A fitted model's guesses for possibly hypothetical materials.

compound  space group  case  functional  remark  result
Nb4Zn2C (2 1 1) surface  Fd-3m, #227  -  ML-GGA-PBEsol  -  surface energy σ 2.57 J/m^2
amorphous silicon aluminum yttrium oxynitride (Si0.52Al0.36Y0.12O1.258N0.334)  -  -  an ML model of a learned potential  -  ρ_mass 3.03 g/cm3
SrAs2  Pnma  -  ML-r²SCAN  -  formation energy -0.91 eV per atom
HgCdTe2  P-4m2  interstitial H  an ML model of the study of a defect (r2SCAN+rVV10, against HSE06's band edges)  further charges may be stable  formation energy of the defect with the Fermi level at mid-gap, under growth conditions that favour it 1.42 eV